# Estimates from a network trained on simulations for real and hypothetical materials (not calculations)

ML-r2SCAN gives La3Ag6Ga5 (Immm) an unscreened Drude ħω_p of 3.4 eV.

ML-r2SCAN predicts that orthorhombic Sn3Sc2TeO12 (Cmm2, orthorhombic) has a stiffness matrix element C44 of 93 GPa.

ML-r²SCAN and HSE06 gives rhombohedral CaSiSnS3O14 (R-3m, rhombohedral) a total infrared absorption intensity of 15287 km/mol.

ML-r2SCAN gives triclinic BaSe2C2N2 (P-1, triclinic) a density of states effective mass for electrons of 3 m_e.

ML-r2SCAN gives tetragonal CaMn9Ge6B6Rh20 (P4/mmm, tetragonal) (remark: probably metallic, and in good metals electrons carry most of the heat) a minimum lattice thermal conductivity of 1.2 W/m·K.

ML-r2SCAN gives BaPtZnSn2 (P4/nmm) a volume-normalised absorption cross-section of a small spherical particle in water over 400–700 nm of 19 μm²/μm³.

ML-r2SCAN predicts that rhombohedral Ga2Y2O (R-3m, rhombohedral) has a mean atomic volume of 19 A^3/atom.

ML-r²SCAN+rVV10 predicts that AgCu2PO4 (P-1) has a cohesion energy of 4.6 eV atom⁻¹.

ML-r2SCAN predicts that tetragonal V2TaSb (P42/mmc, tetragonal) has a Fermi-level density of states of 0.38 per eV per atom.

ML-r2SCAN gives rhombohedral Bi3SbS6 (R3, rhombohedral) an average phonon frequency of 141 cm⁻¹.

ML-r²SCAN+rVV10 with HSE06 band edges gives Mg on Cd's site in CdGeAs2 (I-42d) (remark: further charges may be stable) an E_CBM - E(−1/0) of 0.0 eV.

ML-r²SCAN+rVV10 shifted to the HSE06 gap gives orthorhombic InNaCs2P2 (Ibam, orthorhombic) a long-wavelength refractive-index anisotropy of 0.12.

ML-r²SCAN+rVV10 shifted to the HSE06 gap gives LaCeSCl3F2 (P21) a birefringence (λ = 589 nm) of 0.4.

ML-r²SCAN shifted to the HSE06 gap+SOC gives rhombohedral SnMgC2O6 (R-3, rhombohedral) a refractive index for 589 nm light polarised normal to the c axis of 2.0.

ML-r2SCAN predicts that hexagonal Pt12Mn2P7 (P-6, hexagonal) has an energy advantage of parallel spin alignment over the best alternative arrangement of -7 meV per magnetic atom.

ML-r2SCAN gives tetragonal Ru2SrAs2 (I4/mmm, tetragonal) an interband contribution to ε2 at 1.5 eV of 14.